Estimated by a model fitted to DFT

Task: estimate the estimated HSE06 result for a single Zn atom replacing Si and substitutional Sc on the Si site on neighbouring sites in low quartz (SiO2) (remark: shallow levels aren't counted).
Answer: transition level above valence band (+1/0) 0.4 eV

Q: What does surrogate HSE06 give for the nearest-neighbour pair of one La atom in place of a host Ga atom and Be at an interstitial site in hexagonal GaN?
A: The binding energy when E_F lies at the valence band's top is 0.23 eV.

Task: estimate the ML-HSE06 result for a nearest-neighbor pair of gallium on the tin site and calcium in place of one tin atom in rutile SnO2.
Answer: stabilization energy of the pair in Ca_Sn(0) + Ga_Sn(-1) → Ca_Sn–Ga_Sn(-1) 0.83 eV

Q: What does surrogate HSE06 give for Sr on the Cu sublattice immediately neighbouring the Be_Cu substitutional defect in Cu2O [Pn-3m] (remark: shallow levels aren't counted)?
A: The +2/0 level, VBM-referenced is 1.23 eV.

Q: What does ML-predicted HSE06 give for the Be-on-La substitution paired with an interstitial H atom at nearest-neighbour distance in hexagonal La2O3?
A: The binding energy (positive if they attract) (Be_La(-1) + H_i(-1) → Be_La–H_i(-2)) is 0.36 eV.

Q: What does surrogate HSE06 give for the Si_Ti-O_i complex in rutile TiO2 [P42/mnm]?
A: The neutral-state association energy is 0.26 eV.

Q: What does ML-predicted HSE06 give for the Ga_W-Te_Se pair in bulk 2H-WSe2 (remark: shallow levels aren't counted)?
A: The 0/-1 ionization level above the VBM is 0.31 eV.

Q: What does ML-estimated r2SCAN give for F_As–V_As pair carrying total charge +3 in InGaAs2 (ordered zinc-blende)?
A: The hopping barrier for long-range diffusion is 2.17 eV.

Q: What does ML-HSE06 give for the Si_C-V_C pair in 4H-SiC (remark: shallow levels aren't counted)?
A: The ε(0/-1) above the valence band maximum is 2.55 eV.

Q: What does ML-estimated HSE06 give for Ag on Ge's site next to interstitial F in diamond-cubic Ge?
A: The binding energy of the pair in charge state 0 is 0.81 eV.

Task: estimate the ML-estimated HSE06 result for the Lu_Si-P_O complex in zircon (ZrSiO4).
Answer: neutral-state association energy 2.92 eV

Q: What does ML-estimated HSE06 give for the Cr interstitial and Te on the O sublattice side by side in HfZrO4 [Pc] (an ordered alloy) (remark: shallow levels aren't counted)?
A: The depth of the +2/+1 level below the CBM is 2.61 eV.

Q: What does ML-predicted r2SCAN give for substitutional Au on the C sublattice diffusing with a C vacancy in TaC [Fm-3m] (rock-salt)?
A: The migration energy is 3.94 eV.

Task: estimate the ML-estimated HSE06 result for the La_Al-Si_O pair in sapphire (Al2O3) (remark: shallow levels aren't counted).
Answer: thermodynamic charge transition level (-1/-2) from the valence band 5.33 eV

Q: What does ML-estimated HSE06 give for the Ca_Hf-N_O complex in HfO2 [Pca21]?
A: The charge-neutral pair binding energy is 2.41 eV.

Q: What does surrogate HSE06 give for Ge substituting for Al as a nearest neighbour of one Mo atom in place of a host Al atom in rhombohedral LaAlO3?
A: The pair binding energy at total charge 0 is 0.23 eV.